Machine-learning estimates, not calculations

At the surrogate r2SCAN+rVV10 level, P21/c Co2Al9(001) on Fm-3m K2S(111) (remark: this method failed a lab check: work of separation) shows an ideal work of separation of 0.47 J/m^2.

According to surrogate r2SCAN+rVV10, TiC(100) [Fm-3m] deposited on V3Sn(100) [Pm-3n] has an ideal work of separation of 3.09 J/m^2.

At the surrogate r2SCAN+rVV10 level, CuZn(110) on Ta-ended TaN(10−12) (tungsten carbide structure) (remark: this method has passed no lab check, and failed one on pairs that react) shows an ideal work of separation of 3.35 J/m^2.

At the surrogate r2SCAN+rVV10 level, PtSn(10-10) [P63/mmc] deposited on BaO(100) [Fm-3m] (remark: this method failed a lab check: work of separation) shows an ideal work of separation of 0.84 J/m^2.

According to surrogate r2SCAN+rVV10, ScAl3(110) [Pm-3m] deposited on CuS2(110) [Pa-3] has an ideal work of separation of 3.56 J/m^2.

According to surrogate r2SCAN+rVV10, InTe(100) [Fm-3m] deposited on RbBr(100) [Fm-3m] (remark: this method failed a lab check: work of separation) has an ideal work of separation of 0.23 J/m^2.

At the surrogate r2SCAN+rVV10 level, Pmmn CuTe(001) on Pm-3m YZn(111) shows an ideal work of separation of 1.62 J/m^2.

According to surrogate r2SCAN+rVV10, TaC(100) [Fm-3m] deposited on VB(001) [Cmcm] has an ideal work of separation of 3.55 J/m^2.

According to surrogate r2SCAN+rVV10, Os(0001) on PbWO4(101) (scheelite structure) (remark: this method failed a lab check: a work of adhesion's change between two substrates) has an ideal work of separation of 0.88 J/m^2.

According to surrogate r2SCAN+rVV10, Nb3Au(111) [Pm-3n] deposited on Si3N4(0001) [P63/m] (remark: this method failed a lab check: work of separation) has an ideal work of separation of 3.94 J/m^2.

At the surrogate r2SCAN+rVV10 level, Pt(111) [Fm-3m] deposited on PtGe(011) [Pnma] shows an ideal work of separation of 3.05 J/m^2.

At the surrogate r2SCAN+rVV10 level, P63/mmc Ti2GaC(0001) on I4/mcm Hf2Ge(101) shows an ideal work of separation of 3.64 J/m^2.